Q: What does ML-r²SCANh give for V_O× in titanium(IV) oxide (No. 4) (at the O-rich extreme)?
A: The defect formation energy is 5.04 eV.

Task: estimate the ML-r²SCAN+rVV10 result for V_S× in GeS5Sc2 (No. 12) (at the S-rich extreme).
Answer: defect formation energy 1.62 eV